Values estimated by a neural network for possibly hypothetical materials (not first-principles results).

We ran ML-r2SCAN on Zr6RuIr2Si (space group R3) and found that its interband ε2 (1 eV) is 42.7. We ran ML-r2SCAN on Ta2GaGe2 (space group P4/mbm) and found that its interband ε2 (1 eV) is 26.8. When Mg2Mn12P7 (space group P-6) is calculated with ML-r2SCAN, the interband ε2 (1 eV) is 35.0. When ordered Ta8AsSe0.75S0.25 (space group C2/m) is calculated with ML-r2SCAN, the interband ε2 (1 eV) is 39.1.